Surrogate-model predictions

surrogate HSE06 predicts that vanadium on the Si site neighboring a Cr interstitial defect in 4H-silicon carbide has a pair binding energy (energy cost of separating the pair) for (vanadium_Si–Cr_i) (q = -1) from vanadium_Si (q = -1) + Cr_i (q = 0) of 1.23 eV.
estimated HSE06 gives the Zr_Ga-Cu_i pair in beta-Ga2O3 in C2/m a binding energy (positive if they attract) (between neutral defects) of 0.92 eV.
surrogate HSE06 gives the nearest-neighbour pair of Sc at a site normally held by Be and substitutional Si on the Be site in α-BeO a binding energy of the complex formed via Sc_Be(-1) + Si_Be(-2) → Sc_Be–Si_Be(-3) of 1.68 eV.
ML-predicted HSE06 gives a nearest-neighbor pair of Zn in place of one Mg atom and a Ga atom occupying a Mg site in MgO in Fm-3m a neutral-state association energy of 0.2 eV.
surrogate HSE06 predicts that the 1NN complex of substitutional Zn on the Si site with an extra N atom between lattice sites in α-quartz SiO2 has a charge-conserving binding energy for Zn_Si(0) + N_i(+2) → Zn_Si–N_i(+2) of 2.97 eV.
surrogate HSE06 gives a complex of a Sb atom occupying a Zr site and Ta replacing a Zr atom in monoclinic ZrO2 (remark: shallow levels aren't counted) an energy of the +2/0 transition below the conduction band bottom of 1.83 eV.
ML-HSE06 predicts that Li substituting for In next to substitutional P on the In site in bixbyite In2O3 in Ia-3 (remark: shallow levels aren't counted) has a ε(+2/+1) above the valence band maximum of 0.63 eV.
ML-predicted HSE06 predicts that Na on Hf's site next to interstitial O in HfO2 in Pca21 (remark: shallow levels aren't counted) has a transition level above valence band (-1/-3) of 1.94 eV.
surrogate HSE06 gives Be in place of one Ga atom next to Cd in place of one Ga atom in zinc-blende GaSb a Fermi-level-dependent binding energy at the valence band's top of -0.19 eV.
ML-predicted HSE06 predicts that a nearest-neighbor pair of a carbon atom at an interstitial site and a Sb_Ge substitution in germanium has a binding energy with the Fermi level at the valence band's top of 0.07 eV.
ML-estimated HSE06 gives a sodium interstitial beside an In_B substitution in BN in F-43m a binding energy at E_F = the valence band's top of 0.05 eV.
ML-predicted HSE06 gives P occupying one Al site directly beside As substituting for N in wurtzite AlN (remark: shallow levels aren't counted) a location of ε(+2/0) above the valence band edge of 3.73 eV.